Estimates, from a fitted model

For each compound: ML-estimated band gap [eV]; ML-estimated average atomic volume [Å³]; ML-estimated α_L [ppm/°C]
GeTeRu = 0.60 19.22 9.4
SrYMnSi5N9 = 3.45 11.88 5.1
K0.12Rb0.88SnF3 = 4.24 20.4 27.3
LaBi0.8B0.2S3 = 1.58 24.2 14.2
cubic Y2Zn0.92Hg0.08Se4 (Fd-3m, cubic) = 1.66 26.4 9.3
Sb4S5 = 1.61 25.0 19.2
EuCu1.9Na0.1SiS4 = 2.48 19.94 10.9
CeCaN2 = 1.95 15.69 10.0
Na2In0.2Ga1.8SnS6 = 2.71 24.7 13.8
P0.6As0.4 = 0.21 20.6 10.6
La2OSe2 = 2.40 24.3 12.2
BaHfS2.13Se0.87 = 1.82 25.7 11.0
CrZn2GeS7 = 2.05 21.4 9.1
Sr2V4Te3O18 = 2.53 14.31 11.0
RbCaCl3 = 7.86 30.3 29.8
BaGaBr5O15 = 4.87 15.79 32.1